These calculated values have been blurred a little, so none is exact

## HfZrO4 (HZO) (Pc), C–Ga complex (C_O–Ga_Hf), an ordered alloy
approximate HSE06 results
remark: the host may rearrange around C_O(+4)
pair binding energy for C_O^4+ + Ga_Hf^1- ⇌ (C_O–Ga_Hf)^3+ (energy cost of separating the pair): 2.57 eV

## zincblende gallium arsenide, Be–vacancy complex (Be_Ga–Va_Ga)
approximate HSE06 results
remark: Be_Ga–v_Ga(0) can rearrange into a lower defect; the host may rearrange around Be_Ga–v_Ga(0); Be_Ga–v_Ga can rearrange into a lower defect; v_Ga can rearrange into a lower defect
pair binding energy for neutral pair from neutral constituents (energy cost of separating the pair): 0.28 eV

## InP (F-43m), He migration by the interstitial mechanism, zinc-blende, charge 0
approximate r2SCAN results
Em (3D): 0.52 eV

## Al2O3 (R-3c), Ru migration by the interstitial mechanism, corundum, charge +1, unpaired electrons: 1
approximate HSE06 results
2D migration barrier in the (0 0 1) plane: 3.02 eV

## c-silicon, N–Te complex (N_Si–Te_Si)
approximate HSE06 results
pair binding energy for N_Si^0 + Te_Si^1+ ⇌ (N_Si–Te_Si)^1+ (energy cost of separating the pair): 2.98 eV

## anatase titanium dioxide (I4_1/amd), La_i migration, +3 charge state
approximate HSE06 results
2D migration barrier in the (0 0 1) plane: 2.16 eV

## beta-gallium oxide, Si–Zn complex (Si_Ga–Zn_Ga)
approximate HSE06 results
pair binding energy for Si_Ga^1+ + Zn_Ga^1- ⇌ (Si_Ga–Zn_Ga)^0 (energy cost of separating the pair): 0.33 eV

## rocksalt magnesium oxide, B–Na complex (B_Mg–Na_Mg)
approximate HSE06 results
pair binding energy for B_Mg^1+ + Na_Mg^1- ⇌ (B_Mg–Na_Mg)^0 (energy cost of separating the pair): 0.94 eV